ML estimates for known or invented materials:

When Ta7InAs2 [P4mm] is calculated with ML-r²SCAN, the intrinsic resistivity at 300 K is 51 μΩ·cm.
We ran ML-r²SCAN on Pd2Ga3V2Ti2Cs3 [Cmmm] and found that its intrinsic resistivity at 300 K is 104 μΩ·cm.
When Pt5AgTiSc [R-3c] is calculated with ML-r²SCAN, the intrinsic resistivity at 300 K is 20.2 μΩ·cm.
When Zn3IrLa [Cmcm] is calculated with ML-r²SCAN, the intrinsic resistivity at 300 K is 45.4 μΩ·cm.
When Al3Au2Ba [C2/m] is calculated with ML-r²SCAN, the intrinsic resistivity at 300 K is 32.7 μΩ·cm.
We ran ML-r²SCAN on Mg2Hf [Fddd] and found that its intrinsic resistivity at 300 K is 34.2 μΩ·cm.
When Zn13Al2Sc3Ca [P-3] is calculated with ML-PBEsol+SOC, the intrinsic resistivity at 300 K is 39.1 μΩ·cm.
When Sc2AuN [Pnma] is calculated with ML-r²SCAN, the intrinsic resistivity at 300 K is 68 μΩ·cm.
When Pt4Nb5Se10 [P-42_1m] is calculated with ML-PBEsol+SOC, the intrinsic resistivity at 300 K is 201 μΩ·cm.
We ran ML-r²SCAN on DyAgZnSi2 [I-4m2] and found that its intrinsic resistivity at 300 K is 22.7 μΩ·cm.
We ran ML-r²SCAN on TiZrC2 [R-3m] and found that its intrinsic resistivity at 300 K is 15.6 μΩ·cm.
We ran ML-PBEsol on ZnMn4Hf5 [P4/mmm] and found that its intrinsic resistivity at 300 K is 54 μΩ·cm.
When Nd3Sr2Te6 [C2/m] is calculated with ML-r²SCAN, the intrinsic resistivity at 300 K is 47 μΩ·cm.
We ran ML-r²SCAN on Ru2Pd3IrGa6Al12 [R3m] and found that its intrinsic resistivity at 300 K is 24.5 μΩ·cm.
When V4Al3Sc6C4 [I422] is calculated with ML-PBEsol, the intrinsic resistivity at 300 K is 91 μΩ·cm.
When MoWY2Si2C [Cm] is calculated with ML-r²SCAN, the intrinsic resistivity at 300 K is 55 μΩ·cm.